# Properties predicted by machine learning for materials that may not exist

With ML-DFT (r2SCAN), we obtain for Hf6MoN2 (hafnium molybdenum nitride) (P42/mnm, no. 136) a resistivity at 300 K of 56 μΩ cm.

Calculations on LaTiN (I4mm) with ML-DFT (r2SCAN) yield a resistivity at 300 K of 43.2 μΩ cm.

Calculations on TiIn5Ge5 (titanium indium germanide) (Cmce, no. 64) with ML-DFT (r2SCAN) yield a resistivity at 300 K of 78 μΩ cm.

With ML-DFT (r2SCAN), we obtain for LiNb15N16 (lithium niobium nitride) (Fmm2, no. 42) a resistivity at 300 K of 49 μΩ cm.